ML-r²SCAN with HSE06's shift gives non-crystalline La-Ti-Nb-O (cation ratio La:Ti:Nb = 44:33:23) (remark: a learned potential made the glass; this method failed a lab check) a predicted optical band gap Eg from the Tauc plot of 4.51 eV.
ML-r²SCAN+U gives CuAl2O4 [No. 141] (remark: without LO-TO splitting) an ω_max(Γ) of 773 1/cm.
ML-r2SCAN meta-GGA predicts that the (001) surface of Al4Si13O32 [P1] has an ionization potential of 7.30 eV.
ML-r²SCAN+rVV10 with HSE06 band edges predicts that the LaOF (101)/Mg2SiO4 (100) heterointerface has a valence band offset Ev(LaOF) − Ev(Mg2SiO4) of 0.44 eV.
ML-r²SCAN, quasi-harmonic to first order gives Tb5Ge3B [No. 193] a direction-averaged linear expansion coefficient αL(300 K) computed with the r2SCAN functional of 11.3 ×10⁻⁶ K⁻¹.
an ML model of the study of a defect (r²SCAN+rVV10, against HSE06's band edges, with one trapped carrier's self-interaction removed) gives As(Se) in GaSeI [No. 29] (remark: further charges may be stable) a ΔEf of the defect at midgap under optimal growth conditions for its formation of 0.52 eV.
ML-r²SCAN+rVV10 predicts that NbTe3 (2L) (remark: this method failed a lab check) has a work of adhesion of 0.409 J/m^2.
ML-r²SCAN+rVV10 with HSE06 band edges predicts that F on S's site in Lu(SH)S [Cmc21] (in the growth that favours it most) (remark: further charges may be stable) has a midgap formation energy of 1.48 eV.